{"formula": "BaTa3Mn2GaS13", "sg": "P2/m", "xc": "ML-DFT-r2SCAN", "sunlight absorbed by an opaque piece [%]": 70.9}
{"formula": "PdAu7", "sg": "Fm-3m", "xc": "ML-DFT-r2SCAN", "sunlight absorbed by an opaque piece [%]": 27.1}